Values estimated by a neural network for known or invented materials (not calculations):

Sr-Ni-Ag compound Sr2Ni3Ag in R-3m by ML-r²SCAN -> Poisson ratio 0.32
Ca2EuGe9Rh3 in I4/mmm by ML-r²SCAN -> Poisson ratio 0.32
CsIn5S8 (cesium indium sulfide) in C2/m by ML-r²SCAN -> Poisson ratio 0.31
Y-Pt compound YPt8 in I4/mmm by ML-r²SCAN -> Poisson ratio 0.36